A fitted model's guesses for known or invented materials (not simulated directly).

With ML-r²SCAN, we obtain for Ti₇SnSb₈ in Fm3̄m, #225 a Debye characteristic temperature from the first moment of the phonon spectrum of 294 K. With ML-r²SCAN, we obtain for ScMn6Ga6 in Immm a Debye characteristic temperature from the first moment of the phonon spectrum of 331 K. With ML-r²SCAN, we obtain for KSb(SO₄)₂ in P2₁/c, #14 a Debye characteristic temperature from the first moment of the phonon spectrum of 891 K. With ML-r²SCAN, we obtain for LiVAg₂S₂O₂ in P2₁/c, #14 a Debye characteristic temperature from the first moment of the phonon spectrum of 510 K. Calculations on HgCrPuO₆ in C2/c, #15 with ML-r²SCAN yield a Debye characteristic temperature from the first moment of the phonon spectrum of 646 K. Calculations on CuTcH₆ in P1̄, #2 with ML-r²SCAN yield a Debye characteristic temperature from the first moment of the phonon spectrum of 1777 K. Calculations on Zn₂Ge₇AuF₂₈ in Pnma, #62 with ML-r2SCAN+rVV10 yield a Debye characteristic temperature from the first moment of the phonon spectrum of 550 K. Calculations on Bi6OsO12 in P-1 with ML-r²SCAN yield a Debye characteristic temperature from the first moment of the phonon spectrum of 513 K.